Machine-learning estimates for possibly hypothetical materials.

[ML-r²SCAN+rVV10] Ag (111) [Fm3̄m] grown on Cu₂O (110) [Pn3̄m] (remark: this method failed a lab check): interfacial work of separation = 1.58 J m-2
[ML-r²SCAN+rVV10] Li₃Sb (110) [Fm3̄m] grown on Si₃Ge (112) [P4̄m2] [diamond structure (110)] (remark: this method failed a lab check): interfacial work of separation = 1.48 J m-2
[ML-r²SCAN+rVV10] KAuO₂ (011) [Pmmm] grown on Ca (100) [Fm3̄m] (remark: this method failed a lab check): interfacial work of separation = 3.38 J m-2
[ML-r²SCAN+rVV10] I4/mmm Gd2BiO2(103) on Fd-3m TiW(100) [bcc (100)] (remark: this method failed a lab check): interfacial work of separation = 2.21 J m-2
[ML-r²SCAN+rVV10] R-3m Sb(0001) on Pm-3m NbO(110) (remark: this method failed a lab check): interfacial work of separation = 1.42 J m-2
[ML-r²SCAN+rVV10] TaRu (101) [P4/mmm] grown on BaAgP (101̄0) [P6₃/mmc] (remark: this method failed a lab check): interfacial work of separation = 2.03 J m-2
[ML-r²SCAN+rVV10] Fm-3m CoSi2(111) on Cm AlGa3N4(010) [wurtzite (11-20)] (remark: this method failed a lab check): interfacial work of separation = 2.22 J m-2
[ML-r²SCAN+rVV10] R3m CsGeI3(11-20) on Fd-3m Ge(111) (remark: this method failed a lab check): interfacial work of separation = 0.68 J m-2
[ML-r²SCAN+rVV10] PaIr₃ (100) [Pm3̄m] grown on TlF (001) [Pbcm] (remark: this method failed a lab check): interfacial work of separation = 1.54 J m-2
[ML-r²SCAN+rVV10] GeS (001) [Pnma] grown on KLuS₂ (0001) [R3̄m] (remark: this method failed a lab check): interfacial work of separation = 0.27 J m-2
[ML-r²SCAN+rVV10] I-42d CuAlS2(101) on Fm-3m BaTe(100) (remark: this method failed a lab check): interfacial work of separation = 0.54 J m-2
[ML-r²SCAN+rVV10] CoSi₂ (111) [Fm3̄m] grown on MgO (100) [Fm3̄m] (remark: this method failed a lab check): interfacial work of separation = 0.78 J m-2
[ML-r²SCAN+rVV10] Fm-3m Pd(100) on P63/mmc YCuO2(11-22) (remark: this method failed a lab check): interfacial work of separation = 1.73 J m-2
[ML-r²SCAN+rVV10] P63/mmc Ti2AlC(0001) on P4/mmm MnPt(101) (remark: this method failed a lab check): interfacial work of separation = 4.56 J m-2
[ML-r²SCAN+rVV10] CdTe (100) [F4̄3m] grown on AgInS₂ (101) [I4̄2d] (remark: this method failed a lab check): interfacial work of separation = 0.64 J m-2
[ML-r²SCAN+rVV10] Pt (100) [Fm3̄m] grown on Lu₂O₃ (110) [Ia3̄] (remark: this method failed a lab check): interfacial work of separation = 1.79 J m-2
[ML-r²SCAN+rVV10] Fm-3m LiCl(100) on Pnma ScAlO3(100) (remark: this method failed a lab check): interfacial work of separation = 0.78 J m-2
[ML-r²SCAN+rVV10] TiAl₃ (001) [I4/mmm] grown on TaO₂ (100) [P4₂/mnm] (remark: this method failed a lab check): interfacial work of separation = 2.31 J m-2
[ML-r²SCAN+rVV10] Ba₃In₂O₆ (001) [I4/mmm] grown on NaI (110) [Fm3̄m], fit 3 (remark: this method failed a lab check): interfacial work of separation = 0.44 J m-2
[ML-r²SCAN+rVV10] Au (110) [Fm3̄m] grown on Na₂Se (111) [Fm3̄m] (remark: this method failed a lab check): interfacial work of separation = 0.82 J m-2
[ML-r²SCAN+rVV10] Cu (111) [Fm3̄m] grown on YbIn (111) [Pm3̄m] (remark: this method failed a lab check): interfacial work of separation = 2.39 J m-2
[ML-r²SCAN+rVV10] Fm-3m Pt(111) on C2/c VS4(11-1) (remark: this method failed a lab check): interfacial work of separation = 1.53 J m-2
[ML-r²SCAN+rVV10] HfO₂ (101) [P4₂/nmc] grown on FeBi (001) [Pnma] (remark: this method failed a lab check): interfacial work of separation = 0.65 J m-2
[ML-r²SCAN+rVV10] Ir (100) [Fm3̄m] grown on PtP₂ (110) [Pa3̄] (remark: this method failed a lab check): interfacial work of separation = 4.36 J m-2
[ML-r²SCAN+rVV10] RbH (110) [Fm3̄m] grown on BiVO₄ (010) [C2/c] (remark: this method failed a lab check): interfacial work of separation = 0.80 J m-2
[ML-r²SCAN+rVV10] CuAl₂ (110) [I4/mcm] grown on AgAlTe₂ (103) [I4̄2d] (remark: this method failed a lab check): interfacial work of separation = 1.05 J m-2
[ML-r²SCAN+rVV10] Nb₂Se (100) [C2/m] grown on AcBr₃ (101̄0) [P6₃/m] (remark: this method failed a lab check): interfacial work of separation = 0.46 J m-2
[ML-r²SCAN+rVV10] Re (101̄0) [P6₃/mmc] grown on Nb₆C₅ (111̄) [C2/m] (remark: this method failed a lab check): interfacial work of separation = 4.54 J m-2
[ML-r²SCAN+rVV10] Gd₂BiO₂ (101) [I4/mmm] grown on ZnAs (001) [Pbca] (remark: this method failed a lab check): interfacial work of separation = 0.91 J m-2
[ML-r²SCAN+rVV10] SrF₂ (110) [Fm3̄m] grown on TmTl (110) [Pm3̄m] (remark: this method failed a lab check): interfacial work of separation = 1.20 J m-2
[ML-r²SCAN+rVV10] P42/mnm SnO2(100) on I-42d AgAlS2(101) (remark: this method failed a lab check): interfacial work of separation = 1.15 J m-2
[ML-r²SCAN+rVV10] Cu (111) [Fm3̄m] grown on Al₄C₃ (0001) [R3̄m] (remark: this method failed a lab check): interfacial work of separation = 1.40 J m-2